Surrogate-model predictions

ML-estimated r2SCAN+rVV10 gives a film of Sr (001) on LaOCl (001) (remark: this method failed a lab check: a work of adhesion's change between two substrates) an ideal work of separation of 0.4 J m⁻².
ML-estimated r2SCAN+rVV10 gives P63/mmc Cr2AlC(0001) on Fddd Sc2S3(001) (remark: this method failed a lab check: work of separation) an ideal work of separation of 1.9 J m⁻².
ML-estimated r2SCAN+rVV10 gives the cubic TmAu (111)/tetragonal TiAl (101) interface an ideal work of separation of 2.7 J m⁻².
ML-estimated r2SCAN+rVV10 predicts that the cubic V₃Sn (110)/cubic Rb₂Se (110) interface (remark: this method failed a lab check: work of separation) has an ideal work of separation of 1.1 J m⁻².
ML-estimated r2SCAN+rVV10 gives I4/mmm NbPd3(101) on Pm-3m YAg(111) an ideal work of separation of 3.4 J m⁻².
ML-estimated r2SCAN+rVV10 gives Fm-3m Pd(100) on P4/mmm TiAl(110) an ideal work of separation of 5.6 J m⁻².
ML-estimated r2SCAN+rVV10 gives P6/mmm YSi2(10-11) on Pm-3m RuAl(100) an ideal work of separation of 5.5 J m⁻².
ML-estimated r2SCAN+rVV10 gives the tetragonal MnPt (001)/orthorhombic Fe₃Al₂Si₄ (021) interface an ideal work of separation of 3.7 J m⁻².
ML-estimated r2SCAN+rVV10 predicts that the cubic LaZn (110)/cubic LaRh₂ (110) interface has an ideal work of separation of 3.1 J m⁻².
ML-estimated r2SCAN+rVV10 gives the hexagonal Ta₂AlC (0001)/tetragonal Cs₂HgO₂ (110) interface (remark: this method failed a lab check: work of separation) an ideal work of separation of 2.6 J m⁻².
ML-estimated r2SCAN+rVV10 gives the trigonal Mg₃Sb₂ (011̄1)/InSe (0001) [P6₃/mmc] interface an ideal work of separation of 0.1 J m⁻².
ML-estimated r2SCAN+rVV10 predicts that the tetragonal YPO₄ (110)/tetragonal ScPO₄ (110) interface has an ideal work of separation of 1 J m⁻².
ML-estimated r2SCAN+rVV10 predicts that the orthorhombic CaPtO₃ (011)/cubic CdSe (100) interface has an ideal work of separation of 1.2 J m⁻².
ML-estimated r2SCAN+rVV10 predicts that Pnma BaI2(101) on R-3c TeO3(11-20) has an ideal work of separation of 1 J m⁻².
ML-estimated r2SCAN+rVV10 gives Fm-3m Ag(111) on C2/m NbSb2(001) an ideal work of separation of 2 J m⁻².
ML-estimated r2SCAN+rVV10 gives I4/mmm Gd2BiO2(001) on Fd-3m Ge(100) (remark: this method failed a lab check: work of separation) an ideal work of separation of 2.6 J m⁻².
ML-estimated r2SCAN+rVV10 predicts that Cmcm FeAl6(001) on Fm-3m Cu(111) has an ideal work of separation of 2.9 J m⁻².
ML-estimated r2SCAN+rVV10 predicts that F-43m BN(110) on R-3m KLaO2(10-14) has an ideal work of separation of 0.8 J m⁻².
ML-estimated r2SCAN+rVV10 predicts that the rhombohedral CdCl₂ (0001)/rhombohedral RbErO₂ (101̄4) interface has an ideal work of separation of 0.3 J m⁻².
ML-estimated r2SCAN+rVV10 gives the tetragonal Zr₃Ge (100)/hexagonal LaCu₂ (101̄1) interface an ideal work of separation of 2.5 J m⁻².
ML-estimated r2SCAN+rVV10 predicts that the cubic HfW₂ (110)/orthorhombic YAlO₃ (100) interface (remark: this method failed a lab check: work of separation) has an ideal work of separation of 2.5 J m⁻².
ML-estimated r2SCAN+rVV10 gives the cubic HoHg (110)/tetragonal MoB (001) interface an ideal work of separation of 2.9 J m⁻².
ML-estimated r2SCAN+rVV10 gives the trigonal Ti₂O (101̄0)/cubic K₂Te (111) interface (remark: this method failed a lab check: work of separation) an ideal work of separation of 1 J m⁻².
ML-estimated r2SCAN+rVV10 predicts that the hexagonal Ti (0001)/cubic ScSb (100) interface has an ideal work of separation of 2.6 J m⁻².